Estimated by a model fitted to DFT

With ML-estimated HSE06, we obtain for the nearest-neighbour pair of an interstitial H atom and the Zr-on-Hf substitution in monoclinic HfO2 in P21/c a neutral complex dissociation energy of 0.21 eV.